compound & symmetry & functional & resistivity at 300 K [μΩ cm] \\
\hline
InGa5Se & P4/mmm & ML-r2SCAN meta-GGA & 25.5 \\
SrPd2Si2 & R3c & ML-r2SCAN meta-GGA & 31.2 \\
Ta2FeB2 & Immm & ML-r2SCAN meta-GGA & 24.7 \\
Nd3InC & Pm-3m & ML-DFT (PBEsol) & 92 \\
HfPtZn & Pmmm & ML-PBEsol+SOC & 27.5 \\
TaHfAs & Imma & ML-r2SCAN meta-GGA & 36.6 \\
Ti2BC & Cmcm & ML-r2SCAN meta-GGA & 23.6 \\
GePdSn & P-62m & ML-r2SCAN meta-GGA & 27.0 \\
YMn6Si6 & P6/mmm & ML-DFT (PBEsol) & 68 \\
Hf4Ge4PtRh & P21/c & ML-DFT (PBEsol) & 86 \\
Ir5Ti4Si3 & P2/m & ML-DFT (PBEsol) & 99 \\
Ca3MnP3 & Imm2 & ML-r2SCAN meta-GGA & 117 \\
TiHf2O & Immm & ML-PBEsol+SOC & 30.1 \\
FeCr47C48 & P-62m & ML-DFT (PBEsol) & 25.0 \\
Ga2W & P4/mmm & ML-DFT (PBEsol) & 20.7 \\
ordered YTe0.2S0.8 & R-3m & ML-r2SCAN meta-GGA & 54 \\